Surrogate-model predictions

Task: estimate the ML-estimated HSE06 result for interstitial Li next to interstitial O in monoclinic HfO2.
Answer: binding energy (positive if they attract) (between neutral defects) 3.19 eV

Q: What does estimated HSE06 give for Pt on Si's site next to interstitial Mn in Si-I?
A: The pair binding energy at total charge +1 is 1.27 eV.

Q: What does ML-estimated HSE06 give for Mg occupying one Mo site adjacent to Cl at a site normally held by S in 2H-MoS2 (P63/mmc)?
A: The pair binding energy (Cl_S(+1) + Mg_Mo(-2) → Cl_S–Mg_Mo(-1)) is 1.69 eV.

Task: estimate the ML-estimated HSE06 result for a nearest-neighbor pair of Te on the O site and an Ag atom occupying a Sn site in rutile SnO2 (P42/mnm).
Answer: binding energy (positive if they attract) (Ag_Sn(-1) + Te_O(0) → Ag_Sn–Te_O(-1)) 2.71 eV

Task: estimate the ML-estimated HSE06 result for Sr on Ga's site next to a vacancy of As in zinc-blende GaAs.
Answer: E_B (neutral) 2.39 eV

Task: estimate the ML-estimated HSE06 result for an extra Ni atom between lattice sites immediately neighbouring Re at a site normally held by Al in α-Al2O3.
Answer: binding energy in the neutral charge state 1.13 eV

Task: estimate the estimated HSE06 result for a nearest-neighbor pair of a Li interstitial and C replacing a Ga atom in wurtzite GaN.
Answer: neutral complex dissociation energy 0.95 eV

Q: What does ML-predicted HSE06 give for the Al_Si-Li_i complex in 4H-SiC?
A: The binding energy (positive if they attract) (Al_Si(-1) + Li_i(+1) → Al_Si–Li_i(0)) is 0.76 eV.

Task: estimate the ML-HSE06 result for a complex of calcium replacing an aluminum atom and a potassium interstitial in wurtzite AlN.
Answer: binding energy (positive if they attract) (Fermi level at the conduction band's bottom) 0.62 eV

Task: estimate the ML-HSE06 result for the Cu_i-Na_i complex in alpha-quartz SiO2.
Answer: binding energy of the pair in charge state 0 1.8 eV

Task: estimate the estimated HSE06 result for the Cl-on-Se substitution paired with Zn substituting for W at nearest-neighbour distance in bulk 2H-WSe2.
Answer: binding energy (Fermi level at mid-gap) 1.59 eV

Task: estimate the ML-predicted HSE06 result for S on As's site next to a vacancy of B in cubic BAs.
Answer: E_B (neutral) 2.93 eV